Br6 Cl6 Hf1 Mo6 S14 [R-3m, rhombohedral]; ML-r2SCAN+D4; K0: 18.9 GPa
Pd1 Pr2 Zn16 [R3m, rhombohedral]; ML-r2SCAN; K0: 94 GPa
Al2 Li1 Pt1 [Fm-3m, cubic]; ML-PBEsol; K0: 133 GPa
C1 N1 Ta1 Ti1 [P63mc, hexagonal]; ML-r2SCAN; K0: 311 GPa